Machine-learning estimates, not calculations

With ML-predicted r2SCAN+rVV10, we obtain for NbAu2 (10-10)/CuGaS2 (103) (remark: this method failed a lab check: work of separation) an interface separation energy of 2.8 J/m^2.
With ML-predicted r2SCAN+rVV10, we obtain for Ir2Si (100)/tetragonal YSi2 (001) an interface separation energy of 5.2 J/m^2.
With ML-predicted r2SCAN+rVV10, we obtain for the Cd (0001)/andalusite-structured Al2SiO5 (001) interface (remark: this method failed a lab check: a work of adhesion's change between two substrates) a work of interfacial separation per unit area of 0.5 J/m^2.
Calculations on SrMg (111)/Ag3Sn (100) with ML-predicted r2SCAN+rVV10 yield an interface separation energy of 1.6 J/m^2.
Calculations on ZrIr3 (100)/LaMg3 (100) with ML-predicted r2SCAN+rVV10 yield an interface separation energy of 3.9 J/m^2.
With ML-predicted r2SCAN+rVV10, we obtain for R-3m SmSI(0001) on Pnma GeSe(100) an interface separation energy of 0.2 J/m^2.
Calculations on Ce(111) on BaO-ended BaZrO3(001) (cubic perovskite structure) with ML-predicted r2SCAN+rVV10 (remark: this method failed a lab check: a work of adhesion's change between two substrates) yield a work of interfacial separation per unit area of 1.2 J/m^2.
Calculations on AlGaN2 (100) [wurtzite (11-20)]/MgS (100) with ML-predicted r2SCAN+rVV10 yield an interface separation energy of 2.4 J/m^2.
With ML-predicted r2SCAN+rVV10, we obtain for MgCl2 (0001)/BiPO4 (10-10) an interface separation energy of 0.2 J/m^2.
With ML-predicted r2SCAN+rVV10, we obtain for YB2 (11-20)/AlInAs2 (001) [zincblende (100)] (remark: this method failed a lab check: work of separation) an interface separation energy of 2.1 J/m^2.
With ML-predicted r2SCAN+rVV10, we obtain for Cmc21 Gd3GaO6(110) on I41/amd TiO2(101) an interface separation energy of 1.6 J/m^2.
Calculations on LaRh2 (110)/KH (100) with ML-predicted r2SCAN+rVV10 (remark: this method failed a lab check: work of separation) yield an interface separation energy of 1.3 J/m^2.
With ML-predicted r2SCAN+rVV10, we obtain for TiC (100)/Cu2SiSe3 (010) (remark: this method failed a lab check: work of separation) an interface separation energy of 1.1 J/m^2.
With ML-predicted r2SCAN+rVV10, we obtain for ThGe (100)/AuSn (10-10) an interface separation energy of 1.6 J/m^2.
Calculations on CoSn (10-10)/MgAg (111) with ML-predicted r2SCAN+rVV10 yield an interface separation energy of 2.6 J/m^2.
Calculations on F-43m GaAs(100) on F-43m LiAlSi(100) with ML-predicted r2SCAN+rVV10 yield an interface separation energy of 2.8 J/m^2.
With ML-predicted r2SCAN+rVV10, we obtain for ZrTe (10-10)/bcc W (111) an interface separation energy of 2.1 J/m^2.
Calculations on NiAs (10-10)/MoN (11-20) with ML-predicted r2SCAN+rVV10 yield an interface separation energy of 2 J/m^2.
Calculations on LaPd3 (110)/CdCN2 (01-12) with ML-predicted r2SCAN+rVV10 (remark: this method failed a lab check: work of separation) yield an interface separation energy of 1.2 J/m^2.
Calculations on Na (100)/Pt2B (0001) with ML-predicted r2SCAN+rVV10 yield an interface separation energy of 1.9 J/m^2.
With ML-predicted r2SCAN+rVV10, we obtain for Nb (110)/CdAs2 (110) (remark: this method failed a lab check: work of separation) an interface separation energy of 2.5 J/m^2.
Calculations on SrP (10-10)/SrN6 (011) with ML-predicted r2SCAN+rVV10 yield an interface separation energy of 0.7 J/m^2.
Calculations on Pnma TiSi(210) on I4/mmm Ca2ZnN2(001) with ML-predicted r2SCAN+rVV10 (remark: this method failed a lab check: work of separation) yield an interface separation energy of 1.5 J/m^2.
Calculations on Pa-3 CuS2(100) on Pm-3m KMgH3(110) with ML-predicted r2SCAN+rVV10 (remark: this method failed a lab check: work of separation) yield an interface separation energy of 0.7 J/m^2.